Values estimated by a neural network for possibly hypothetical materials (not calculations):

ML-r²SCAN+rVV10 predicts that RbHo6BiSe5S6 [R-3] has a direction-averaged phonon thermal conductivity of the isotopically pure crystal at 300 K from the Boltzmann transport equation with r2SCAN of 1.74 W m-1 K-1.